Estimated by a model fitted to DFT

ML-estimated r2SCAN+rVV10 gives Pt(111) in contact with N-terminated Ta2N(0001) (remark: this method has passed no lab check, and failed one on pairs that react) a work of separation of 2.5 J m-2.
ML-estimated r2SCAN+rVV10 predicts that BeSe(111)A (F-43m) on PtS(100) (P4_2/mmc) has a work of separation of 1.4 J m-2.
ML-estimated r2SCAN+rVV10 gives Nb2GaC(0001) (P6_3/mmc) on TiH2(112) (I4/mmm) a work of separation of 3.1 J m-2.
ML-estimated r2SCAN+rVV10 gives Ti2GaC(10-10) (P6_3/mmc) on Mo(100) (Im-3m) a work of separation of 2.9 J m-2.
ML-estimated r2SCAN+rVV10 gives P21/m TaSe3(001) on P63/mmc NiAs(10-10) a work of separation of 0.8 J m-2.
ML-estimated r2SCAN+rVV10 predicts that CaGeN2(110) (I-42d) on CaCl2(010) (Pnnm) has a work of separation of 0.5 J m-2.
ML-estimated r2SCAN+rVV10 predicts that Co2FeAl(110) (Fm-3m) on LaRu2(100) (Fd-3m) has a work of separation of 3.5 J m-2.
ML-estimated r2SCAN+rVV10 gives Mo(110) in contact with RuB2(210) (remark: this method has passed no lab check, and failed one on pairs that react) a work of separation of 4.6 J m-2.
ML-estimated r2SCAN+rVV10 predicts that Pt(001) in contact with Ta-terminated Ta2B(001) (remark: this method has passed no lab check, and failed one on pairs that react) has a work of separation of 6.3 J m-2.
ML-estimated r2SCAN+rVV10 gives P42/nmc ZrO2(101) on P42/mmc PtS(100) a work of separation of 1 J m-2.
ML-estimated r2SCAN+rVV10 gives Sr2NBr(0001) (R-3m) on SnSe2(0001) (P-3m1) a work of separation of 0.2 J m-2.
ML-estimated r2SCAN+rVV10 predicts that Al(001) on Y-ended YB2(11−21) (aluminium diboride structure) (remark: this method has passed no lab check, and failed one on pairs that react) has a work of separation of 2 J m-2.
ML-estimated r2SCAN+rVV10 predicts that Ag(111) in contact with SrSnO3(001) (remark: this method failed a lab check: a work of adhesion's change between two substrates) has a work of separation of 1 J m-2.
ML-estimated r2SCAN+rVV10 gives P6/mmm YSi2(10-10) on I4/mmm K2MgH4(001) (remark: this method failed a lab check: work of separation) a work of separation of 0.4 J m-2.
ML-estimated r2SCAN+rVV10 gives CuScO2(10-10) (P6_3/mmc) on Si(111) (Fd-3m) a work of separation of 1.7 J m-2.
ML-estimated r2SCAN+rVV10 predicts that BaZnO2(01-12) (P3_121) on ZnGa2O4(100) (Fd-3m) has a work of separation of 2.2 J m-2.
ML-estimated r2SCAN+rVV10 gives TaN(10-10) (P-6m2) on Sr(0001) (P6_3/mmc) a work of separation of 2.1 J m-2.
ML-estimated r2SCAN+rVV10 predicts that Ho(0001) (P6_3/mmc) on Al2O3(0001) (R-3c) (remark: this method failed a lab check: work of separation) has a work of separation of 2.1 J m-2.
ML-estimated r2SCAN+rVV10 predicts that C2/m Sr2Ru3O10(100) on Im-3m Ta(100) has a work of separation of 4 J m-2.
ML-estimated r2SCAN+rVV10 gives TiRu(100) (Pm-3m) on RuAs2(001) (Pnnm) (remark: this method failed a lab check: work of separation) a work of separation of 3.8 J m-2.
ML-estimated r2SCAN+rVV10 gives Bi(0001) (R-3m) on Sm2O2Se(01-11) (P-3m1) (remark: this method failed a lab check: work of separation) a work of separation of 0.2 J m-2.
ML-estimated r2SCAN+rVV10 predicts that Imm2 Cu2SnTe3(101) on P63/mcm Ti5Si3(0001) has a work of separation of 2.5 J m-2.
ML-estimated r2SCAN+rVV10 gives NbRu(101) (P4/mmm) on Ti5Si3(10-10) (P6_3/mcm) a work of separation of 4.6 J m-2.
ML-estimated r2SCAN+rVV10 gives LaRu2(100) (Fd-3m) on In(110) (I4/mmm) a work of separation of 2.4 J m-2.
ML-estimated r2SCAN+rVV10 predicts that CuZn(110) in contact with MgO(001) (remark: this method failed a lab check: a work of adhesion's change between two substrates) has a work of separation of 0.6 J m-2.
ML-estimated r2SCAN+rVV10 gives Sb2Te(0001) (P-3m1) on Ta3S2(010) (Aem2) a work of separation of 0.3 J m-2.
ML-estimated r2SCAN+rVV10 predicts that Cr(110) (Im-3m) on In(101) (I4/mmm) has a work of separation of 2.4 J m-2.
ML-estimated r2SCAN+rVV10 gives NdTe(100) (Fm-3m) on TiRe(110) (Pm-3m) a work of separation of 2.5 J m-2.
ML-estimated r2SCAN+rVV10 predicts that LaMg3(110) (Fm-3m) on TiGa3(112) (I4/mmm) has a work of separation of 2.1 J m-2.
ML-estimated r2SCAN+rVV10 predicts that MgAg(110) (Pm-3m) on CoSi2(110) (Fm-3m) has a work of separation of 2.3 J m-2.
ML-estimated r2SCAN+rVV10 predicts that Cmcm FeAl6(100) on I4/mmm TiH2(112) has a work of separation of 2 J m-2.
ML-estimated r2SCAN+rVV10 predicts that YCu5(0001) (P6/mmm) on Ra(110) (Im-3m) has a work of separation of 1.6 J m-2.